Neural-network predictions for real and hypothetical materials

compound & functional & remark & formation energy [eV/atom] \\
\hline
amorphous As36Ca18Si13Te33 & ML-r2SCAN+D3 & a learned potential made the glass & -0.35 \\
amorphous Al52Mg22La20Si6 oxide & ML-DFT (r2SCAN) & a learned potential made the glass & -3.20 \\
Ge$_{23}$Se$_{68}$Te$_{9}$ glass & ML-r2SCAN+D3 & a learned potential made the glass & -0.11 \\
As$_{27}$Se$_{40}$Si$_{12}$Te$_{21}$ glass & ML-r2SCAN+D3 & a learned potential made the glass & -0.09 \\